Predictions of a model fitted to DFT for real and hypothetical materials

Within ML-r2SCAN+rVV10, amorphous BH (atomic ratio B:H = 38:62, ρ = 1.435 g/cm³) (remark: a learned potential made the glass) is found to have a formation energy per atom (E_form) of -0.32 eV per atom.

Within ML-r2SCAN+rVV10, amorphous silicon-nitrogen (91 at.% Si and 9 at.% N, ρ = 2.644 g/cm³) (remark: a learned potential made the glass) is found to have a formation energy per atom (E_form) of 0.11 eV per atom.

amorphous Hf49Si19La16Al16 oxide was studied in ML-r2SCAN+rVV10 (remark: a learned potential made the glass), where its formation energy per atom (E_form) equals -3.53 eV per atom.

Within ML-r2SCAN+rVV10, amorphous Ge21Te58S21 (remark: a learned potential made the glass) is found to have a formation energy per atom (E_form) of -0.03 eV per atom.

amorphous Ni61Sc39 oxide was studied in ML-r2SCAN+rVV10 (remark: a learned potential made the glass), where its formation energy per atom (E_form) equals -2.58 eV per atom.

Within ML-r2SCAN+rVV10, amorphous Hf60C30B10 oxide (remark: a learned potential made the glass) is found to have a formation energy per atom (E_form) of -3.18 eV per atom.

Within ML-r2SCAN+rVV10, amorphous Ta–As–Te (33 at.% Ta, 25 at.% As and 42 at.% Te) (remark: a learned potential made the glass) is found to have a formation energy per atom (E_form) of -0.25 eV per atom.

amorphous B48Ni33La15Ti4 oxide was studied in ML-r2SCAN+rVV10 (remark: a learned potential made the glass), where its formation energy per atom (E_form) equals -2.56 eV per atom.

amorphous Ga–Se–S (52 at.% Ga, 15 at.% Se and 33 at.% S) was studied in ML-r2SCAN+rVV10 (remark: a learned potential made the glass), where its formation energy per atom (E_form) equals -0.58 eV per atom.

amorphous Ga–S (32 at.% Ga and 68 at.% S) was studied in ML-r2SCAN+rVV10 (remark: a learned potential made the glass), where its formation energy per atom (E_form) equals -0.49 eV per atom.

amorphous Sb–P–Se (12 at.% Sb, 5 at.% P and 83 at.% Se) was studied in ML-r2SCAN+rVV10 (remark: a learned potential made the glass), where its formation energy per atom (E_form) equals 0.01 eV per atom.

Within ML-r²SCAN, amorphous Zr–Ti–Ni (78 at.% Zr, 12 at.% Ti and 10 at.% Ni) (remark: a learned potential made the glass) is found to have a formation energy per atom (E_form) of 0.04 eV per atom.